Output of a DFT surrogate for known or invented materials:

compound; theory; remark; formation energy per atom (E_form) [eV atom⁻¹]
glassy Sr0.5Si0.37B0.13O1.435; ML-r2SCAN+rVV10; a learned potential made the glass; -3.1
glassy Ta0.51Bi0.32Nb0.17O2.18; ML-r2SCAN+rVV10; a learned potential made the glass; -2.6
glassy silicon yttrium aluminum boron oxynitride (Y/(Si+Y+Al+B) = 0.26, Al/(Si+Y+Al+B) = 0.24, B/(Si+Y+Al+B) = 0.07, N/(N+O) = 0.39); ML-r2SCAN+rVV10; a learned potential made the glass; -2.5
glassy Ge0.15Te0.75S0.1; ML-r2SCAN+rVV10; a learned potential made the glass; 0.0
glassy Ta0.05C0.95 (2.062 g/cm3); ML-r2SCAN+rVV10; a learned potential made the glass; 0.5
glassy Zr0.34Ta0.32Hf0.28Al0.06O2.13; ML-r2SCAN+rVV10; a learned potential made the glass; -3.4
glassy Zn0.49Ga0.34Al0.17O1.255; ML-r2SCAN+rVV10; a learned potential made the glass; -2.0
glassy Ga0.42Ge0.06P0.52; ML-r2SCAN+rVV10; a learned potential made the glass; -0.3